Surrogate-model predictions

ML-estimated r²SCAN predicts that diffusion of the Ta_Ge-V_Ge complex in Ge (germanium) (q = 0) has a migration barrier of 1.73 eV.
ML-estimated HSE06 predicts that Zn on Al's site next to interstitial Li in rhombohedral LaAlO3 (space group R-3c) (remark: shallow levels aren't counted) has a (+1/0) donor level above the valence band of 0.51 eV.